Estimates, from a fitted model

For each compound: ML-estimated formation enthalpy [eV per atom]; ML-estimated Debye temperature [K]
NaNi3Cl7 is -1.22, 226
Ca0.46Fe0.54O is -2.31, 424
Tl2Se3 is -0.23, 125
Al2Ge2Te5 is -0.37, 185
SRuO4 is -1.25, 421
CuSeO4 is -0.82, 341
CsGaF4 is -3.07, 263
Tl3AgS2 is -0.30, 117
In(HO)3 is -1.35, 407
Au2S3 is 0.00, 165
CrBr3O2 is -0.92, 156
CaSb4S3O17 is -1.72, 296
BaTe3Se8 is -0.35, 159
CeNiRh3 is -0.55, 278
NI3 is 0.35, 102
RbSeF5 is -2.18, 180